Properties predicted by machine learning for real and hypothetical materials (not simulated directly):

Task: estimate the ML-r²SCAN result for CdInAsS (space group Cmcm) (temperature: 300).
Answer: average lattice thermal conductivity κL at room temperature without isotope scattering (Boltzmann transport equation, r2SCAN) 5.4 W/mK

Q: What does ML-r2SCAN+rVV10 give for Cs₃Sr₂PaTe₆ (space group P1̄) (T = 300 K)?
A: The isotope-pure lattice thermal conductivity (LTC) is 0.72 W/mK.